Crystal  Symmetry  Case  Theory  Valence band maximum below the vacuum level [eV]
ordered Ba0.5Ca0.5O2  No. 5  (101)-oriented surface, from the bulk band edges  ML-r²SCAN  4.3
Ag2AcO4  No. 15  (100)-oriented surface, from the bulk band edges  ML-r²SCAN  5.1
PdK2S2  No. 71  (001)-oriented surface, from the bulk band edges  ML-r²SCAN  2.3
InBiO3  No. 62  (100)-oriented surface, from the bulk band edges  ML-r2SCAN+U  6.2
PdBaF4  No. 36  (010)-oriented surface, from the bulk band edges  ML-HSE06  7.6
MnGeO3  R-3  (0001) surface, from the bulk band edges  ML-r2SCAN+U  4.5
SrGeO2  Cmcm  (010) surface, from the bulk band edges  ML-r2SCAN+U  4.2
Ni4SnTeO9  P-3  (0001) surface, from the bulk band edges  ML-HSE06  7.6
CuAgBaSe2  No. 67  (311)-oriented surface, from the bulk band edges  ML-r²SCAN  4.3
Li2GeO6H6  No. 14  (011)-oriented surface, from the bulk band edges  ML-HSE06  7.5
GaBe2AgS4  No. 121  (103)-oriented surface, from the bulk band edges  ML-HSE06  6.5
GaCoF6  R-3  (01-12) surface, from the bulk band edges  ML-r2SCAN+U  10.8
BiAsS3  P21/m  (110) surface, from the bulk band edges  ML-HSE06  6.0
Tl2YInCl6  R3  (0001) surface, from the bulk band edges  ML-HSE06  5.9
GaAlYbS4  No. 81  (100)-oriented surface, from the bulk band edges  ML-r²SCAN  4.8
NiSrF4  No. 36  (110)-oriented surface, from the bulk band edges  ML-r2SCAN+U  6.7
TaYbCa2O6  No. 14  (010)-oriented surface, from the bulk band edges  ML-r2SCAN+U  6.3
CdTeO4  No. 136  (111)-oriented surface, from the bulk band edges  ML-HSE06  8.4
RuCuCl6  No. 2  (122)-oriented surface, from the bulk band edges  ML-r²SCAN  6.8
YF3  No. 71  (103)-oriented surface, from the bulk band edges  ML-HSE06  10.6
GaGdAs2  No. 26  (010)-oriented surface, from the bulk band edges  ML-HSE06  4.6
NpHgCsTe3  No. 63  (011)-oriented surface, from the bulk band edges  ML-r2SCAN+rVV10  4.7
Pb2NbO8S2Cl  No. 4  (100)-oriented surface, from the bulk band edges  ML-HSE06  7.9
Tl2Ni3Se4  Fmmm  (015) surface, from the bulk band edges  ML-HSE06  5.2